- amorphous Ge0.52C0.22H0.26 (2.361 g/cc): ML-r2SCAN with HSE06's shift (remark: a learned potential made the glass; this method failed a lab check) n at 633 nm 3.16
- Ca4Mn2Y2O11 (space group P63/mmc): ML-r2SCAN+U energy of the next same-spin conduction band above the lowest conduction band 0.01 eV
- PdSr4 (space group I4/mmm): ML-r²SCAN mass density 3.39 g/cm^3
- O3PdSe (space group P21/m): ML-r2SCAN + SOC conduction-band spin splitting 0.0 meV